Machine-learning estimates, not calculations

orthorhombic Ru$_{5}$Si$_{3}$(100) on orthorhombic SrSi$_{6}$N$_{8}$(010) by ML-predicted r²SCAN+rVV10 (remark: this method failed a lab check: work of separation) -> interfacial work of separation 2.7 J m⁻²
cubic Nb$_{3}$Au(100) on orthorhombic YSi(010) by ML-predicted r²SCAN+rVV10 -> interfacial work of separation 2.5 J m⁻²
cubic TiRu(100) on hexagonal Ti$_{2}$AlN(0001) by ML-predicted r²SCAN+rVV10 -> interfacial work of separation 5.3 J m⁻²
orthorhombic HfSi$_{2}$(001) on tetragonal TiAl$_{3}$(001) by ML-predicted r²SCAN+rVV10 -> interfacial work of separation 3.2 J m⁻²
tetragonal Gd$_{2}$BiO$_{2}$(103) on W(110) (Im$\bar{3}$m) by ML-predicted r²SCAN+rVV10 -> interfacial work of separation 2.5 J m⁻²
I4/mcm BaTe2(100) on R-3m Ba2PCl(10-14) by ML-predicted r²SCAN+rVV10 -> interfacial work of separation 0.7 J m⁻²
rhombohedral NaBiO$_{3}$(0001) on tetragonal BiOI(001) by ML-predicted r²SCAN+rVV10 -> interfacial work of separation 0.2 J m⁻²
I-42d ZnCN2(100) on Pca21 Bi2MoO6(100) by ML-predicted r²SCAN+rVV10 -> interfacial work of separation 0.9 J m⁻²
I4/mmm NbGa3(101) on Pna21 BeSiN2(010) by ML-predicted r²SCAN+rVV10 (remark: this method failed a lab check: work of separation) -> interfacial work of separation 1.9 J m⁻²
orthorhombic Na$_{2}$S$_{5}$(011) on tetragonal Sr$_{2}$ZnN$_{2}$(001) by ML-predicted r²SCAN+rVV10 -> interfacial work of separation 0.5 J m⁻²
Mo(110) on Si2N2O(010) (sinoite structure) by ML-predicted r²SCAN+rVV10 (remark: this method failed its lab check) -> interfacial work of separation 2.7 J m⁻²
orthorhombic Mo$_{2}$C(010) on trigonal Ta$_{2}$N(10$\bar{1}$0) by ML-predicted r²SCAN+rVV10 -> interfacial work of separation 6.8 J m⁻²
orthorhombic Bi$_{2}$O$_{2}$S(021) on tetragonal AgGaTe$_{2}$(110) by ML-predicted r²SCAN+rVV10 -> interfacial work of separation 0.3 J m⁻²
R-3m RbDyO2(10-14) on Fm-3m CeO2(110) by ML-predicted r²SCAN+rVV10 -> interfacial work of separation 1.3 J m⁻²
P4/mmm NbIr(100) on Pm-3m ScF3(100) by ML-predicted r²SCAN+rVV10 (remark: this method failed a lab check: work of separation) -> interfacial work of separation 1.1 J m⁻²
Cmc21 MoP2(010) on Fm-3m NiSi2(111) by ML-predicted r²SCAN+rVV10 -> interfacial work of separation 1.6 J m⁻²
hexagonal Nb$_{3}$Te$_{4}$(10$\bar{1}$0) on hexagonal Li$_{3}$P(0001) by ML-predicted r²SCAN+rVV10 (remark: this method failed a lab check: work of separation) -> interfacial work of separation 0.9 J m⁻²
P4mm BaTiO3(110) on Fm-3m Tl2PtCl6(110) by ML-predicted r²SCAN+rVV10 -> interfacial work of separation 0.4 J m⁻²
orthorhombic SrHfO$_{3}$(001) on cubic ZnCr$_{2}$O$_{4}$(110) by ML-predicted r²SCAN+rVV10 -> interfacial work of separation 3 J m⁻²
cubic Cu(100) on orthorhombic TaNi$_{3}$(001) by ML-predicted r²SCAN+rVV10 -> interfacial work of separation 3.9 J m⁻²
orthorhombic Ca$_{2}$Ge(100) on hexagonal AlN(10$\bar{1}$0) by ML-predicted r²SCAN+rVV10 -> interfacial work of separation 1.7 J m⁻²
rhombohedral PtCoO$_{2}$(0001) on trigonal Ta$_{2}$C(01$\bar{1}$1) by ML-predicted r²SCAN+rVV10 -> interfacial work of separation 5.8 J m⁻²
tetragonal Sn(100) on monoclinic Ir$_{4}$Si$_{5}$(001) by ML-predicted r²SCAN+rVV10 -> interfacial work of separation 1.9 J m⁻²
tetragonal MgH$_{2}$(110) on orthorhombic Y$_{3}$TaO$_{7}$(110) by ML-predicted r²SCAN+rVV10 -> interfacial work of separation 1.4 J m⁻²